Properties predicted by machine learning for possibly hypothetical materials (not calculations)

FeRh8B2 [C2/m, monoclinic] / ML-r2SCAN meta-GGA / resistivity times mean free path along worst axis 17.2 ×10⁻¹⁶ Ω m²